{"formula": "K2LiCaBr5", "sg": "Cmc2_1", "xc": "ML-r2SCAN+rVV10 shifted to the HSE06 gap", "direct contribution to the absorption coefficient at 589 nm [per μm]": 0}
{"formula": "Sn4GeTe6", "sg": "Cc", "xc": "ML-r2SCAN+rVV10 shifted to the HSE06 gap", "direct contribution to the absorption coefficient at 589 nm [per μm]": 54}
{"formula": "HoCuS2", "sg": "Pnma", "xc": "ML-r2SCAN shifted to the HSE06 gap", "direct contribution to the absorption coefficient at 589 nm [per μm]": 0}
{"formula": "SiGeO3", "sg": "Pnnm", "xc": "ML-r2SCAN+rVV10 shifted to the HSE06 gap", "direct contribution to the absorption coefficient at 589 nm [per μm]": 0}
{"formula": "C24H22O12P4Rb2", "sg": "P-1", "xc": "ML-r2SCAN+rVV10 shifted to the HSE06 gap", "direct contribution to the absorption coefficient at 589 nm [per μm]": 0}
{"formula": "GaCrS3", "sg": "Cmc2_1", "xc": "ML-r2SCAN+rVV10 shifted to the HSE06 gap", "direct contribution to the absorption coefficient at 589 nm [per μm]": 0}
{"formula": "KBi", "sg": "P2_1/c", "xc": "ML-r2SCAN shifted to the HSE06 gap with spin–orbit coupling", "direct contribution to the absorption coefficient at 589 nm [per μm]": 39}
{"formula": "Rb3Na2Sc3Be2Tl2F20", "sg": "I-42m", "xc": "ML-r2SCAN shifted to the HSE06 gap", "direct contribution to the absorption coefficient at 589 nm [per μm]": 0}
{"formula": "C17H11CoN3Se4", "sg": "Pc", "xc": "ML-r2SCAN+rVV10 shifted to the HSE06 gap", "direct contribution to the absorption coefficient at 589 nm [per μm]": 0}
{"formula": "Ba2Cd3Hg3SbI13", "sg": "Pnma", "xc": "ML-r2SCAN+rVV10 shifted to the HSE06 gap", "direct contribution to the absorption coefficient at 589 nm [per μm]": 0}
{"formula": "PbSn3S4", "sg": "Pm", "xc": "ML-r2SCAN+rVV10 shifted to the HSE06 gap", "direct contribution to the absorption coefficient at 589 nm [per μm]": 10}
{"formula": "Na3Ga2(BO3)3", "sg": "Amm2", "xc": "ML-r2SCAN shifted to the HSE06 gap", "direct contribution to the absorption coefficient at 589 nm [per μm]": 0}
{"formula": "K2CaCdI2Br4", "sg": "P4mm", "xc": "ML-r2SCAN+rVV10 shifted to the HSE06 gap", "direct contribution to the absorption coefficient at 589 nm [per μm]": 0}
{"formula": "Zr2SnPtAl2", "sg": "I-42d", "xc": "ML-r2SCAN shifted to the HSE06 gap", "direct contribution to the absorption coefficient at 589 nm [per μm]": 40}
{"formula": "K2BaNpF8", "sg": "I-4m2", "xc": "ML-r2SCAN shifted to the HSE06 gap", "direct contribution to the absorption coefficient at 589 nm [per μm]": 0}
{"formula": "Rb9GdTe6", "sg": "I4/m", "xc": "ML-r2SCAN+rVV10 shifted to the HSE06 gap", "direct contribution to the absorption coefficient at 589 nm [per μm]": 0}
{"formula": "LiTl3O2", "sg": "C2/m", "xc": "ML-r2SCAN+rVV10 shifted to the HSE06 gap", "direct contribution to the absorption coefficient at 589 nm [per μm]": 10}
{"formula": "H34C25I5N9O5", "sg": "P-1", "xc": "ML-r2SCAN+rVV10 shifted to the HSE06 gap", "direct contribution to the absorption coefficient at 589 nm [per μm]": 0}
{"formula": "SrZr(PO4)2", "sg": "P-1", "xc": "ML-r2SCAN shifted to the HSE06 gap", "direct contribution to the absorption coefficient at 589 nm [per μm]": 0}
{"formula": "MgV8O21", "sg": "P-1", "xc": "ML-r2SCAN shifted to the HSE06 gap", "direct contribution to the absorption coefficient at 589 nm [per μm]": 0}
{"formula": "K6Ge2O7", "sg": "P2_1/c", "xc": "ML-r2SCAN shifted to the HSE06 gap", "direct contribution to the absorption coefficient at 589 nm [per μm]": 0}
{"formula": "W2I2Te3Se4Cl8", "sg": "Cc", "xc": "ML-r2SCAN+U+rVV10 shifted to the HSE06 gap", "direct contribution to the absorption coefficient at 589 nm [per μm]": 3}
{"formula": "RbAmSiS4", "sg": "P2_1", "xc": "ML-r2SCAN+rVV10 shifted to the HSE06 gap", "direct contribution to the absorption coefficient at 589 nm [per μm]": 0}
{"formula": "In4TeSeS4", "sg": "C2", "xc": "ML-r2SCAN shifted to the HSE06 gap", "direct contribution to the absorption coefficient at 589 nm [per μm]": 1}
{"formula": "hafnium(IV) chloride (HfCl4)", "sg": "P2/c", "xc": "ML-r2SCAN+rVV10 shifted to the HSE06 gap", "direct contribution to the absorption coefficient at 589 nm [per μm]": 0}
{"formula": "ZnAgRhF6", "sg": "P312", "xc": "ML-r2SCAN shifted to the HSE06 gap", "direct contribution to the absorption coefficient at 589 nm [per μm]": 0}
{"formula": "CsCdP", "sg": "P6_3/mmc", "xc": "ML-r2SCAN+rVV10 shifted to the HSE06 gap", "direct contribution to the absorption coefficient at 589 nm [per μm]": 10}
{"formula": "Se13H14O3S2", "sg": "I212121", "xc": "ML-r2SCAN+rVV10 shifted to the HSE06 gap", "direct contribution to the absorption coefficient at 589 nm [per μm]": 0}
{"formula": "C15H19ClNb2OS", "sg": "P-1", "xc": "ML-r2SCAN+rVV10 shifted to the HSE06 gap", "direct contribution to the absorption coefficient at 589 nm [per μm]": 0}
{"formula": "RaB2TeS3", "sg": "P-3m1", "xc": "ML-r2SCAN shifted to the HSE06 gap", "direct contribution to the absorption coefficient at 589 nm [per μm]": 0}
{"formula": "Li2V(SO4)F3", "sg": "P-1", "xc": "ML-r2SCAN+U shifted to the HSE06 gap", "direct contribution to the absorption coefficient at 589 nm [per μm]": 0}
{"formula": "K2Ti(NH2)6", "sg": "P1", "xc": "ML-r2SCAN shifted to the HSE06 gap", "direct contribution to the absorption coefficient at 589 nm [per μm]": 0}